Approximate values from a learned model for possibly hypothetical materials (not calculations)

Compound & Symmetry & Theory & Highest polar longitudinal optical phonon frequency [1/cm] \\
\hline
SrAlON & Pca2$_{1}$ & ML-r2SCAN meta-GGA & 861 \\